Surrogate-model predictions

rock-salt MgO, Al in place of one Mg atom paired with a Ba atom occupying a Mg site by ML-predicted HSE06 -> E_B (neutral) 0.22 eV
4H-SiC, extra, interstitial chromium atom next to an extra, interstitial nitrogen atom by ML-HSE06 (remark: shallow levels aren't counted) -> thermodynamic charge transition level (+2/+1) from the valence band 0.52 eV
monoclinic HfO2 (P21/c), Ba-on-Hf substitution in the first coordination shell of the Se_O substitutional defect by estimated HSE06 -> binding energy (positive if they attract) (Ba_Hf(0) + Se_O(+4) → Ba_Hf–Se_O(+4)) 3.54 eV
orthorhombic Si2N2O, nearest-neighbour configuration of Cl occupying one O site and substitutional C on the O site by ML-estimated HSE06 -> binding energy (positive if they attract) (C_O(-2) + Cl_O(+1) → C_O–Cl_O(-1)) 1.96 eV